ML estimates for known or invented materials (not simulated directly)

When La2Hf3N4 (space group Im-3m) is calculated with ML-GGA-PBEsol, the shear modulus of elasticity is 102 GPa.
When Zr2Ti3Ge2Ru2Pt3 (space group P6_3/mmc) is calculated with ML-r²SCAN, the shear modulus of elasticity is 76 GPa.
When CaSc3Pd4 (space group P4/mmm) is calculated with ML-r²SCAN, the shear modulus of elasticity is 35 GPa.
When Sc3MnZn2 (space group P4/mmm) is calculated with ML-r²SCAN, the shear modulus of elasticity is 43 GPa.
When Mn2InMo3Se8 (space group R-3m) is calculated with ML-r²SCAN, the shear modulus of elasticity is 27 GPa.
We ran ML-r2SCAN+rVV10 on LiCdBTe3 (space group C2221) and found that its shear modulus of elasticity is 13 GPa.
When Ba2PtNbO6 (space group Fm-3m) is calculated with ML-r²SCAN, the shear modulus of elasticity is 73 GPa.
When HfMn3Ni12 (space group P4/mmm) is calculated with ML-r²SCAN, the shear modulus of elasticity is 97 GPa.
We ran ML-r²SCAN on Sc4In2CuNi2O12 (space group C2/c) and found that its shear modulus of elasticity is 66 GPa.
We ran ML-r²SCAN on HfFe2Al4 (space group I4/mmm) and found that its shear modulus of elasticity is 90 GPa.
We ran ML-r²SCAN on Zr3Mn4Co3Ni3B15 (space group P6_3mc) and found that its shear modulus of elasticity is 163 GPa.
When Ca2MgP2 (space group Cmc2_1) is calculated with ML-r²SCAN, the shear modulus of elasticity is 35 GPa.